Machine-learning estimates, not calculations

Calculations on the tetragonal Hf₂Ge(211)/TaN(101̄1) [P6̄2m] interface with ML-r2SCAN+rVV10 yield a W_sep of 3.8 J/m2. With ML-r2SCAN+rVV10, we obtain for the cubic RbBr(110)/cubic SiC₂N₄(110) interface a W_sep of 0.3 J/m2. With ML-r2SCAN+rVV10, we obtain for Tl(0001) on an orthorhombic perovskite-structured NaTaO₃(001) substrate (remark: this method failed a lab check: a work of adhesion's change between two substrates) a W_sep of 0.4 J/m2. With ML-r2SCAN+rVV10, we obtain for the TiO₂(100) [P4₂/mnm]/monoclinic Te₂O₅(101̄) interface a W_sep of 0.7 J/m2.